Calculated results with some random noise added

* hafnia (HfO2) [P21/c], diffusion of interstitial cobalt, monoclinic, neutral charge state, unpaired electrons: 1: approximate r2SCAN migration energy in the (1 0 0) plane 2.2 eV
* alpha-Al2O3 [R-3c], C on O's site: approximate HSE06 charge-state transition level (2+/3+) under the CBM 5.44 eV
* gallium(III) nitride (GaN), manganese on the gallium site adjacent to cadmium on the gallium site: approximate HSE06 charge-state transition level (0/+) referenced to the VBM 1.1 eV
* 4H-silicon carbide, nitrogen on the carbon site adjacent to chlorine on the carbon site: approximate HSE06 pair binding energy (> 0 is attractive) for (Cl_C-N_C)^{+} formed from Cl_C^{0} + N_C^{+} 0.6 eV